Learned estimates of DFT results (not simulated directly).

crystal  symmetry  system  functional  remark  result
InGaP2(001)–ZrH interface  -  -  ML-DFT (r2SCAN)  -  interface energy -0.96 J m⁻²
Sc2Pt2Pb  Cmmm  (010) slab  ML-RPBE  -  DFT-RPBE adsorption energy E_ads of N -0.16 eV
In0.5625Ga0.4375As/In0.3125Al0.6875As on InP(110)  -  -  ML-HSE06 with spin–orbit coupling  this method failed a lab check  band offset VBM(In0.5625Ga0.4375As) − VBM(In0.3125Al0.6875As) 0.30 eV
lanthanum disilicate  P4_32_12  (001) slab, from the bulk band edges  ML-DFT (r2SCAN)  -  ionization potential (IP) 5.98 eV
LiHgInTe3  Cm  (100) slab  an ML model of the study of adsorption in HSE06 (starting from r2SCAN+rVV10's structures)  -  adsorption energy E_ads of CO calculated with the HSE06 hybrid functional -0.14 eV
Y2Zr6CrCo6  P2_1/m  -  ML-DFT (r2SCAN)  -  shear modulus μ 38.9 GPa
Tl3CeSe3  P2_1/m  -  ML-r2SCAN+rVV10  -  electron effective mass 1.24 m_e
Ni(001) on Li3PO4(010) (lithiophosphate structure)  -  -  ML-r2SCAN+rVV10 with HSE06 band edges  -  electron barrier height 4.11 eV
Ba3Mg2Cd4Sb6  Cc  -  ML-hybrid DFT (HSE06)  -  predicted band gap 0.93 eV
Mg3CdO4  Pmn2_1  -  ML-DFT (r2SCAN)  -  predicted band gap 2.77 eV
IrPTe  Pbca  S-for-P substitution  ML-hybrid DFT (HSE06)  further charges may be stable  (1+/0) charge transition level above the VBM 1.36 eV
non-crystalline Ge42Se27Si19Te12  -  -  ML-r2SCAN+rVV10  a learned potential made the glass  mass density 4.52 g/cc
NiFeNb4O12  P3m1  -  ML-DFT (r2SCAN)  -  shear modulus μ 60 GPa
carbon  P6_3/mmc  S as a dilute alloying solute  ML-r2SCAN+rVV10  -  solution enthalpy referenced to the pure solute element 4.54 eV
amorphous Hf35Zr26Ti26Sr13 oxide  -  -  ML-r2SCAN+rVV10  a learned potential made the glass  mass density 6.33 g/cc
SrNi2S3  P41212  S migration by the vacancy mechanism, charge: -2, path: the easiest  ML-HSE06 on a learned potential's paths  -  migration barrier Em 0.79 eV